Estimates for ideal, clean interfaces

## Cmcm YSi(001) covered by Pmmn TaNi3(010)
ML-estimated r²SCAN+rVV10 results
work of separation: 3.49 J/m²